Estimates, from a fitted model

ML-estimated band gap [eV]:
B0.2Ga0.8N | 3.86
La3SO6Cl3 | 5.93
CdSe0.95S0.05 | 1.74
Cu0.2Ni0.8O | 2.51
NaNdAl4Te8 | 1.71
Er4Ti(SO)4 | 0.97
MgMnN1.6O0.4 | 1.54
Si3H9P | 5.54